{"compound": "amorphous Si0.87Mg0.13O1.68N0.13", "method": "an ML model of a learned potential", "density [g/cm³]": 2.34}
{"compound": "amorphous SrO–SiO2–Y2O3–MgO (42.2 mol% SrO, 27.8 mol% SiO2, 11.1 mol% Y2O3, 18.9 mol% MgO)", "method": "an ML model of a learned potential", "density [g/cm³]": 4.00}
{"compound": "amorphous Sb82Sc12Al6 oxide", "method": "an ML model of a learned potential", "density [g/cm³]": 4.30}
{"compound": "amorphous SiO2–Al2O3–Y2O3 (81.7 mol% SiO2, 11.2 mol% Al2O3, 7.1 mol% Y2O3)", "method": "an ML model of a learned potential", "density [g/cm³]": 2.62}
{"compound": "amorphous Si57Se24As11Ga8", "method": "an ML model of a learned potential", "density [g/cm³]": 3.75}
{"compound": "amorphous S86As14", "method": "an ML model of a learned potential", "density [g/cm³]": 2.30}
{"compound": "amorphous Al2O3–Sc2O3–SiO2 (43.3 mol% Al2O3, 23.3 mol% Sc2O3, 33.3 mol% SiO2)", "method": "an ML model of a learned potential", "density [g/cm³]": 3.01}
{"compound": "amorphous Si0.67La0.33O0.98N0.57", "method": "an ML model of a learned potential", "density [g/cm³]": 4.17}